Predictions of a model fitted to DFT for possibly hypothetical materials (not simulated directly):

Within ML-r2SCAN meta-GGA, SrIn3Ni (Pm-3m) is found to have a spin polarisation of current of 18 %.
tetragonal Ti4TaPt5 (P4/mmm, #123) was studied in ML-r2SCAN meta-GGA, where its resistivity times mean free path equals 10.2 ×10⁻¹⁶ Ω m².